Every entry in this file is a machine-learned estimate of what the listed functional would return, not a calculated or measured result. Some random noise has been added.

Property: pair binding strength (energy by which the neutral pair lies below its separate neutral constituents); system: the Cd-on-Si substitution adjacent to substitutional In on the Ge site in SiGe, ordered as zinc blende (the real alloy is random); ML-HSE06 value: 0.3 eV.
The trapping energy (energy released when the neutral cluster binds one more neutral interstitial) that ML-HSE06 assigns to an interstitial Cr atom attached to a cluster of four Zn substituted next to a vacancy in germanium is about 1.8 eV.
System: a dopant-vacancy complex of composition TeZnV in germanium; functional: ML-HSE06; total complex binding energy (summed formation energies of the neutral constituents minus that of the neutral cluster): 3.6 eV.
ML-HSE06 | the first-neighbour pair formed by one S atom in place of a host Se atom and one Mn atom in an interstitial position in ZnSe (F-43m) | complex binding energy (sum of the two neutral formation energies minus that of the neutral pair) | 0.8 eV
Our ML-r2SCAN estimate of the relaxed work of separation (cost per unit area of detaching the film, with the impurity on the more favourable face) for CoAl(110) on WSi-ended W5Si3(110) (W5Si3 structure) with an amount of P equivalent to 0.58 ML between them (remark: not checked against measurements) is 1.9 J/m2.
ML-HSE06 predicts the interstitial-to-cluster binding energy for germanium containing Cr at an interstitial site attached to a vacancy with three Se on neighbouring lattice sites (remark: all defects neutral) to be about 1.5 eV.
We report the ML-HSE06 defect binding energy (pair and separate parts all uncharged, positive means bound) for a complex of the Al-on-Mo substitution and one Te atom in place of a host S atom at nearest-neighbour separation in monolayer MoS2 as about -0.04 eV.
The ML-HSE06 prediction for the neutral-state binding energy of the Ca-on-Si substitution and the Cr_Si substitutional defect in adjacent positions in the Si (Fd-3m) lattice is 2.15 eV.
In this work, the neutral binding energy (referenced to the two isolated neutral defects, positive if pairing is favoured) for a complex of substitutional S on the O site and the Na_Hf substitutional defect at nearest-neighbour separation in monoclinic HfO2 at the ML-HSE06 level is 2.4 eV.
We consider Ir(111) in contact with ruthenium diboride-type RuB2(110) across an interface containing 4.6e14 atoms/cm² of Zr (remark: this method has passed no lab check, and failed one on pairs that react), for which the ML-r2SCAN+rVV10 work of separation (relaxed, with the impurity staying on whichever surface gives the lower energy) is 3.85 J/m2.
ML-HSE06 puts the neutral complex binding energy for a pair of adjacent defects in InGaZnO4 comprising the O monovacancy and one Se atom in place of a host O atom at about 0.5 eV.
For Sb at a site normally held by Si paired with a single N atom replacing O at nearest-neighbour distance in α-quartz SiO2 (remark: all defects neutral), the defect-defect binding energy at the ML-HSE06 level of theory is about 5.3 eV.
We consider the Ir(111)/ZnO(10-10) (wurtzite structure) interface with C impurities at 3.0e14 cm⁻² (remark: this method failed a lab check: a work of adhesion's change between two substrates), for which the ML-r2SCAN+rVV10 work of separation (relaxed, with the impurity staying on whichever surface gives the lower energy) is 1.87 J/m2.
